Estimated by a model fitted to DFT

| Compound | Functional | Remark | Ideal work of separation (W_sep) [J m⁻²] |
|---|---|---|---|
| nickel antimonide (101̄0) grown on FeCo(110) | ML-predicted r2SCAN+rVV10 | - | 2.27 |
| InGaSb₂(100) [zincblende (110)] grown on lanthanum phosphide (100) | ML-predicted r2SCAN+rVV10 | - | 0.86 |
| nickel nitride (101̄1) grown on iridium monosilicide (101) | ML-predicted r2SCAN+rVV10 | - | 4.29 |
| Pnma TiB(101) on Pnma BaCl2(001) | ML-predicted r2SCAN+rVV10 | this method failed a lab check: work of separation | 1.19 |
| LaMg(110) grown on AuSn(101̄1) | ML-predicted r2SCAN+rVV10 | - | 2.34 |
| VNi₃(112) grown on CsCuO(110) | ML-predicted r2SCAN+rVV10 | this method failed a lab check: work of separation | 0.63 |
| InSbS₃(001) grown on InGaSb₂(100) [zincblende (110)] | ML-predicted r2SCAN+rVV10 | - | 0.28 |
| niobium gallium carbide (0001) grown on diyttrium carbide (101̄4) | ML-predicted r2SCAN+rVV10 | - | 3.07 |